Machine-learning estimates, not calculations

cubic Fe(100) covered by hexagonal La(0001); ML-r2SCAN+rVV10; ideal work of separation (W_sep) 2.91 J/m^2
CsCl-type TbZn(100) covered by cementite-type Cr₃C(001); ML-r2SCAN+rVV10; ideal work of separation (W_sep) 4.03 J/m^2
cubic Yb(111) covered by D022 NbGa₃(101); ML-r2SCAN+rVV10; ideal work of separation (W_sep) 2.5 J/m^2
Fm-3m LuS(100) on I4/mmm SrGa4(112); ML-r2SCAN+rVV10; ideal work of separation (W_sep) 1.21 J/m^2
4H SiC(0001)B covered by cubic YH₂(111); ML-r2SCAN+rVV10 (remark: this method failed a lab check: work of separation); ideal work of separation (W_sep) 2.97 J/m^2
C2/m As2Te3(100) on I4/mmm Sr2TiO4(001); ML-r2SCAN+rVV10; ideal work of separation (W_sep) 0.23 J/m^2
fcc Al(100) covered by L12 CuAu₃(111); ML-r2SCAN+rVV10; ideal work of separation (W_sep) 2.68 J/m^2
P-4m2 AlGaAs2(100) [zincblende (110)] on Fm-3m NiO(100); ML-r2SCAN+rVV10; ideal work of separation (W_sep) 0.93 J/m^2
Pm-3m LuMg(100) on P63/mmc Be(0001); ML-r2SCAN+rVV10; ideal work of separation (W_sep) 3 J/m^2
cubic CdS(111)B covered by hexagonal CdSe(101̄0); ML-r2SCAN+rVV10; ideal work of separation (W_sep) 0.72 J/m^2
P-3m1 Ba5Ta4O15(0001) on F-43m GaN(111)B; ML-r2SCAN+rVV10; ideal work of separation (W_sep) 1.43 J/m^2
I4/mmm Gd2BiO2(001) on Fm-3m ZrN(100); ML-r2SCAN+rVV10; ideal work of separation (W_sep) 1.83 J/m^2
fcc Pb(111) covered by cubic CoSi₂(111); ML-r2SCAN+rVV10; ideal work of separation (W_sep) 1.82 J/m^2
P63/mmc Nb2AlC(0001) on R3m MoS2(0001); ML-r2SCAN+rVV10 (remark: this method failed a lab check: work of separation); ideal work of separation (W_sep) 2.39 J/m^2
tetragonal Ta₂Se(001) covered by tetragonal CoSn₂(110); ML-r2SCAN+rVV10; ideal work of separation (W_sep) 0.5 J/m^2
Fddd Sc2S3(001) on I-42d CuGaS2(110); ML-r2SCAN+rVV10; ideal work of separation (W_sep) 1.23 J/m^2